Estimated by a model fitted to DFT

Compound; Functional; Remark; Result
HfRu(111) on Sm2O2Te(101); ML-predicted r2SCAN+rVV10; this method failed a lab check: work of separation; work of interfacial separation 2.03 J m-2
InTe(100) on PtCoO2(0001); ML-predicted r2SCAN+rVV10; -; work of interfacial separation 3.26 J m-2
Ni2Ge(100) on Fe2O3(01-12); ML-predicted r2SCAN+rVV10; this method failed a lab check: work of separation; work of interfacial separation 1.61 J m-2
LaCd(110) on WSi2(110); ML-predicted r2SCAN+rVV10; -; work of interfacial separation 2.64 J m-2
LaPd3(100) on Na4OI2(001); ML-predicted r2SCAN+rVV10; this method failed a lab check: work of separation; work of interfacial separation 0.7 J m-2
YH2(111) on NbIr(101); ML-predicted r2SCAN+rVV10; -; work of interfacial separation 2.57 J m-2
Ta(110)–B-terminated NbB2(0001) interface; ML-predicted r2SCAN+rVV10; this method has passed no lab check, and failed one on pairs that react; work of separation (WoS) 6.62 J m-2
Zr3AlN(021) on TiC(100); ML-predicted r2SCAN+rVV10; -; work of interfacial separation 3.45 J m-2
Ni3Ge(100) on Au(111); ML-predicted r2SCAN+rVV10; -; work of interfacial separation 3.68 J m-2
Fm-3m Fe3Si(110) on Pm-3m Pd3Sn(110); ML-predicted r2SCAN+rVV10; -; work of interfacial separation 3.62 J m-2
SnO2(110) on CsBr(110); ML-predicted r2SCAN+rVV10; -; work of interfacial separation 0.64 J m-2
ZrNi3(10-10) on SrTiN2(001); ML-predicted r2SCAN+rVV10; this method failed a lab check: work of separation; work of interfacial separation 1.4 J m-2